Crystal & Space group & System & Method & Remark & Result \\
\hline
tetragonal Ca$_{5}$Zn$_{4}$Ga & P4/nmm & - & ML-r2SCAN & without LO-TO splitting & ω$_{max}$(Γ) 207 cm⁻¹ \\
orthorhombic Mn$_{11}$P$_{4}$Te$_{5}$ & Cmme & - & ML-r²SCAN+rVV10 & - & incompressibility 34.3 GPa \\
amorphous 66ZnO-27.7WO$_{3}$-6.4Nb$_{2}$O$_{5}$ (mol%) & - & - & ML-r²SCAN+rVV10 & a learned potential made the glass & mass density (ρ) 5.77 g/cm³ \\
a-SiO$_{2}$/(Cr,In)O$_{x}$/a-HfO$_{2}$ (interlayer with Cr:In = 50:50 and 3.6×10¹⁴ cations cm⁻²) & - & - & ML-r2SCAN & a learned potential made the glass; this method failed a lab check; the HfO2 is largely crystalline & gate threshold voltage shift -0.193 V \\
TlAuHfO5 & P4212 & - & ML-r2SCAN & - & m$_{h}$ 3.5 m0 \\
amorphous 50Bi$_{2}$O$_{3}$-31.8B$_{2}$O$_{3}$-18.2TiO$_{2}$ (mol%) & - & - & ML-r²SCAN with HSE06's shift & a learned potential made the glass; this method failed a lab check & predicted Tauc gap 3.71 eV \\
Zn$_{0.75}$Cd$_{0.25}$Se$_{0.625}$Te$_{0.375}$/Hg$_{0.375}$Zn$_{0.625}$Se$_{0.4375}$Te$_{0.5625}$ heterojunction, (001) orientation, at the in-plane lattice constant of CdS$_{0.5625}$Te$_{0.4375}$ & - & - & ML-HSE06 + SOC & this method failed a lab check & VBO (Zn$_{0.75}$Cd$_{0.25}$Se$_{0.625}$Te$_{0.375}$ relative to Hg$_{0.375}$Zn$_{0.625}$Se$_{0.4375}$Te$_{0.5625}$) -0.19 eV \\
triclinic TbYSi$_{2}$Te$_{7}$ & P1 & - & ML-r2SCAN & - & ε$_{elec}$ from r2SCAN 8.4 \\
monoclinic Ge$_{2}$MoO$_{7}$ & Cm & (11$\bar{1}$) facet, from the bulk band edges & ML-r2SCAN & - & IP 8.75 eV \\
monoclinic BiSiF$_{7}$ & P2$_{1}$ & - & ML-r²SCAN and HSE06 & - & total (electronic + ionic) dielectric constant 11.0 \\
monoclinic C$_{8}$H$_{8}$Br$_{2}$CoN$_{2}$S$_{2}$ & C2/c & (110) facet, from the bulk band edges & ML-HSE06 & - & IP 6.64 eV \\
amorphous 55.3SnO$_{2}$-17.6Al$_{2}$O$_{3}$-27.1ZnO (mol%) & - & - & ML-r²SCAN+rVV10 & a learned potential made the glass & mass density (ρ) 5.57 g/cm³ \\
monoclinic ScSbSe$_{3}$ & P2$_{1}$/m & T/K = 300 & ML-r²SCAN+rVV10 & - & lattice thermal conductivity without isotope scattering 3.9 W/(m K) \\
tetragonal Cs$_{2}$CaF$_{4}$ & I4/mmm & - & ML-r2SCAN & - & ion-clamped dielectric constant 2.22 \\
Zn$_{0.1875}$Cd$_{0.8125}$Te/MgSe$_{0.25}$Te$_{0.75}$ heterojunction, (001) orientation, at the in-plane lattice constant of Zn$_{0.125}$Cd$_{0.875}$Te & - & - & ML-HSE06 + SOC & this method failed a lab check & VBO (Zn$_{0.1875}$Cd$_{0.8125}$Te relative to MgSe$_{0.25}$Te$_{0.75}$) 0.71 eV \\
tetragonal Sr$_{4}$As$_{2}$O(101) with a CsCl-type PrHg(100) overlayer & - & - & ML-r²SCAN+rVV10 with HSE06 band edges & this method failed a lab check; 4f levels left out & electron injection barrier 0.09 eV \\
ZnAs2O4 & P21/c & (100) surface & ML-RPBE & - & DFT (RPBE) adsorption energy for C* 4.80 eV \\
Hf$_{5}$Ga$_{3}$ contact to InAlP$_{2}$(110) & - & - & ML-r²SCAN with HSE06 band edges & this method failed a lab check & electron injection barrier 0.91 eV \\
Li6CdCl8 & P2 & Ga on Cd's site & ML-DD-RSH-CAM & further charges may be stable & trap level E$_{t}$ − E$_{v}$ (0/+1) 5.31 eV \\
cubic MgAl$_{2}$O$_{4}$(111)/fcc Cu(100) stack & - & - & ML-r²SCAN+rVV10 & this method failed a lab check & interfacial work of separation 2.09 J m⁻² \\
Cu & Fm-3m & dilute W solute & ML-r2SCAN & - & solution enthalpy referenced to the pure solute element 2.58 eV \\
lanthanum in aluminum at 800 K & - & - & ML-r2SCAN & - & Gibbs free energy of grain boundary segregation -1.79 eV \\
triclinic Cu$_{2}$Ge$_{2}$MoSe$_{5}$ & P1 & - & ML-r²SCAN+rVV10 & - & predicted VBM–CBM gap 0.07 eV \\
tetragonal ZnF$_{2}$(110) with a bcc Mo(100) overlayer & - & - & ML-r²SCAN+rVV10 with HSE06 band edges & this method failed a lab check & electron injection barrier 1.31 eV \\